Estimated by a model fitted to DFT

cubic BN, defect pair of substitutional La on the B site and substitutional P on the N site by ML-predicted HSE (remark: shallow levels aren't counted) → transition level above valence band (+4/+2) 0.16 eV
rutile SnO2, diffusion of interstitial Mo, charge state +4 by estimated r²SCAN → migration barrier 1.42 eV
anatase TiO2, defect pair of substitutional Fe on the Ti site and substitutional N on the O site by surrogate HSE → binding energy (positive if they attract) (Fe_Ti(0) + N_O(+7) → Fe_Ti–N_O(+7)) 0.43 eV
rhombohedral LiTaO3, diffusion of interstitial In, charge state +1 by estimated r²SCAN → migration barrier 1 eV
zinc-blende SiGe in F-43m, interstitial H next to interstitial Na, an ordered alloy by ML-estimated HSE → binding energy (positive if they attract) (H_i(+1) + Na_i(+1) → H_i–Na_i(+2)) -0.2 eV
β-Si3N4 in P6_3/m, defect pair of substitutional C on the Si site and substitutional P on the N site by surrogate HSE → binding energy (positive if they attract) (between neutral defects) 2.04 eV
alpha-Al2O3, defect pair of substitutional Si on the Al site and interstitial C by ML-HSE → binding energy (positive if they attract) (Si_Al(+1) + C_i(-2) → Si_Al–C_i(-1)) 1.64 eV
InGaZnO4 in P2/m, defect pair of substitutional Nb on the Zn site and substitutional W on the In site, long-range-ordered alloy by ML-HSE → binding energy (positive if they attract) (Nb_Zn(+2) + W_In(+2) → Nb_Zn–W_In(+4)) -0.89 eV
rocksalt TaC, Ta-vacancy-assisted migration of Ta-site Br by surrogate r²SCAN → migration barrier 4.65 eV
HfZrO4 in Pc, defect pair of substitutional Y on the Hf site and a Zr vacancy, long-range-ordered alloy by ML-estimated HSE (remark: shallow levels aren't counted) → transition level above valence band (-1/-2) 1.85 eV
2H-MoS2 in P6_3/mmc, defect pair of substitutional Si on the Mo site and a Mo vacancy by ML-HSE (remark: shallow levels aren't counted) → transition level below conduction band (-2/-3) 0.19 eV
tetragonal SrTiO3 in I4/mcm, Br on O's site next to Nb on Ti's site by ML-predicted HSE → binding energy (positive if they attract) (Br_O(+3) + Nb_Ti(+1) + h⁺ → Br_O–Nb_Ti(+5)) -0.16 eV